- MgCo₂Be₂Te₅ in I4̄m2: ML-r2SCAN and r2SCAN+rVV10 high-frequency dielectric constant 8.1
- RbBaAcWO₆ in P2₁/m: ML-r2SCAN meta-GGA r2SCAN-calculated ε_inf 3.97
- Pt₂HfO₆ in P3̄1m: ML-HSE06 hybrid DFT high-frequency dielectric constant 6.08
- Ni₂FeF₆ in P2₁/c: ML-HSE06 hybrid DFT high-frequency dielectric constant 2.38
- K₄TiTe₂Au₂Se₃ in Cmcm: ML-r2SCAN and r2SCAN+rVV10 high-frequency dielectric constant 6.09
- Y2VS4(AsS4) in I-4m2: ML-HSE06 hybrid DFT high-frequency dielectric constant 5.87
- C₇H₄BClF₃KO in P2₁/c: ML-r2SCAN meta-GGA r2SCAN-calculated ε_inf 2.50
- Li4SrN2 in I41/amd: ML-r2SCAN meta-GGA high-frequency dielectric constant 5.29
- C10H8CdN2O2S2 in P21/c: ML-HSE06 hybrid DFT high-frequency dielectric constant 3.18
- ordered In₀.₈Ga₀.₂As in I4̄: ML-r2SCANh high-frequency dielectric constant 11.7
- TaYO4 in I41/amd: ML-PBE0 high-frequency dielectric constant 3.62
- AgPtSbS₃ in P2₁2₁2₁: ML-r2SCAN and r2SCAN+rVV10 high-frequency dielectric constant 11.6
- La2PdSe3 in Pnma: ML-HSE06 hybrid DFT high-frequency dielectric constant 9.4
- C₁₀H₆N₈ in P2₁/c: ML-r2SCAN meta-GGA r2SCAN-calculated ε_inf 3.12
- GdSBr in P4/nmm: ML-r2SCAN+rVV10 and HSE06 high-frequency dielectric constant 5.28
- CaGa2O(BO3)2 in R32: ML-r2SCAN meta-GGA high-frequency dielectric constant 2.58
- HgGa₂Te₄ in I4̄2m: ML-r2SCAN meta-GGA r2SCAN-calculated ε_inf 10.3
- Sc₃HO₂S₂ in P3m1: ML-HSE06 hybrid DFT high-frequency dielectric constant 5.99
- Eu₂GdTaO₆ in P2₁/c: ML-HSE06 hybrid DFT high-frequency dielectric constant 4.65
- MgCa₂O₃ in Cmc2₁: ML-HSE06 hybrid DFT high-frequency dielectric constant 2.94
- defect chalcopyrite ZnAl₂Se₄: ML-HSE06 hybrid DFT high-frequency dielectric constant 5.55
- TiTe₄PbO₈ in P1̄: ML-HSE06 hybrid DFT high-frequency dielectric constant 5.38
- Cs2NiSe2 in Immm: ML-r2SCAN meta-GGA r2SCAN-calculated ε_inf 5.57
- double perovskite NaHoNiWO₆: ML-r2SCAN+U and HSE06 high-frequency dielectric constant 4.27